Estimated by a model fitted to DFT

According to ML-r²SCAN+rVV10, Au(111) covered by LiPb(10-11) has an ideal work of separation (W_sep) of 1.82 J/m2. According to ML-r²SCAN+rVV10, SrAl₄O₇(100) covered by Ti₂O(0001) (remark: this method failed a lab check: work of separation) has an ideal work of separation (W_sep) of 1.9 J/m2. According to ML-r²SCAN+rVV10, MnF₂(100) covered by Ta₂AlC(0001) (remark: this method failed a lab check: work of separation) has an ideal work of separation (W_sep) of 2.19 J/m2. According to ML-r²SCAN+rVV10, NbAs(001) covered by ZrRh₃(100) has an ideal work of separation (W_sep) of 5.03 J/m2. At the ML-r²SCAN+rVV10 level, BaSe(100) covered by Ti₃AlC(100) (remark: this method failed a lab check: work of separation) shows an ideal work of separation (W_sep) of 0.89 J/m2. According to ML-r²SCAN+rVV10, Fe(110)/ZnAl₂O₄(001) (remark: this method failed a lab check: a work of adhesion's change between two substrates) has a separation work of 1.35 J/m2. At the ML-r²SCAN+rVV10 level, Pbcn FeAl3Si2(110) on P63/mmc NbSe2(0001) shows an ideal work of separation (W_sep) of 1.11 J/m2. At the ML-r²SCAN+rVV10 level, TiB₂(0001) covered by ScSi(111) shows an ideal work of separation (W_sep) of 3.91 J/m2. According to ML-r²SCAN+rVV10, Im-3m Mo(111) on Pm-3n Nb3Sn(111) has an ideal work of separation (W_sep) of 5.34 J/m2. At the ML-r²SCAN+rVV10 level, Pm-3m HfIr3(111) on C2/m NbSb2(10-1) shows an ideal work of separation (W_sep) of 2.55 J/m2. At the ML-r²SCAN+rVV10 level, Li₃As(0001) covered by ScB₁₂(100) (remark: this method failed a lab check: work of separation) shows an ideal work of separation (W_sep) of 1.5 J/m2. At the ML-r²SCAN+rVV10 level, P4/nmm LaCuOS(001) on R-3 CaSnO3(10-14) shows an ideal work of separation (W_sep) of 1.07 J/m2.